Formula, Functional, Interface energy [J m-2]
interface between In and diamond(111), ML-r2SCAN, 3.54
interface between MoIr3 and AlSb(001), ML-r2SCAN, 0.57
interface between Rh2P and c-BN(110), ML-r2SCAN, 3.85
interface between ZrPt3 and Ge(110), ML-r2SCAN, 0.71
interface between Ni2In3 and In2AsP(110), ML-r2SCAN, 0.83
CoGa on c-BN(001), ML-r2SCAN, 4.13
interface between NbPd3 and CdZnTe2(110), ML-r2SCAN, 0.65
interface between Mg2Au and AlN(10-10), ML-r2SCAN, 1.65
V3Rh on BAs(001), ML-r2SCAN, 1.21
Cr3Ga on β-Ga2O3(010), ML-r2SCAN, 2.19
interface between LaCu2 and InGaAs2(110), ML-r2SCAN, -1.25
interface between ErPt3 and Si(100), ML-r2SCAN, -0.30
YB12 on β-Ga2O3(010), ML-r2SCAN, 0.71
interface between Mo2B and AlP(110), ML-r2SCAN, 1.68
interface between RhAs and ZnTe(001), ML-r2SCAN, 0.89
ScAs on ZnS(110), ML-r2SCAN, -0.18
interface between Pd5B2 and Ge(110), ML-r2SCAN, 0.21
interface between TiB2 and GaP(100), ML-r2SCAN, 1.89
"ZrZn2 on Si(001), with segregated B", ML-r2SCAN, 0.42
interface between TiNi3 and AlAs(110), ML-r2SCAN, 1.18
"Ti3Ga on Si(111), with segregated Ge", ML-r2SCAN, 0.06
interface between YSb and O-terminated diamond(100), ML-r2SCAN, -3.98
"interface between TiH2 and Si(110), with segregated Pt", ML-r2SCAN, 0.23
interface between LaPt2 and Ga2AsSb(001), ML-r2SCAN, 0.08